Output of a DFT surrogate for real and hypothetical materials:

Zn0.5Si0.29W0.17Ga0.04Ox glass / ML-r2SCAN+rVV10 (remark: a learned potential made the glass) / mass density 4.77 g/cm^3
Te0.48Ge0.3Se0.22 glass / ML-r2SCAN+rVV10 (remark: a learned potential made the glass) / mass density 5.04 g/cm^3
B0.51Co0.34Hf0.15 glass / ML-r2SCAN (remark: a learned potential made the glass) / mass density 9.17 g/cm^3
Sb0.43S0.32Te0.17Ge0.08 glass / ML-r2SCAN+rVV10 (remark: a learned potential made the glass) / mass density 4.94 g/cm^3
Ge0.33Y0.29Mg0.28Ti0.1Ox glass / ML-r2SCAN+rVV10 (remark: a learned potential made the glass) / mass density 4.41 g/cm^3
LaBiOx glass (La:Bi = 64:36) / ML-r2SCAN+rVV10 (remark: a learned potential made the glass) / mass density 6.93 g/cm^3
Si0.82Ta0.12Y0.06Ox glass / ML-r2SCAN+rVV10 (remark: a learned potential made the glass) / mass density 3.03 g/cm^3
Cu0.45N0.33Ti0.19Fe0.03 glass / ML-r2SCAN (remark: a learned potential made the glass) / mass density 6.22 g/cm^3